Surrogate-model predictions

surrogate HSE06 gives a complex of a Nb atom occupying a Hf site and Re substituting for Hf in monoclinic HfO2 [P21/c] (remark: shallow levels aren't counted) a transition level above valence band (+4/+3) of 1.75 eV.

surrogate HSE06 gives a Se_O substitution paired with a Li_i interstitial in alpha-Al2O3 (remark: shallow levels aren't counted) a +1/-1 level relative to the VBM of 7.43 eV.

surrogate HSE06 gives a complex of Mo on the C site and an extra, interstitial Na atom in 4H-SiC (remark: shallow levels aren't counted) a ε(+3/+2) − E_V of 1 eV.

ML-HSE06 gives a nearest-neighbor pair of an extra, interstitial fluorine atom and a zinc atom occupying a gallium site in monoclinic Ga2O3 (remark: shallow levels aren't counted) a transition level above valence band (+1/0) of 0.51 eV.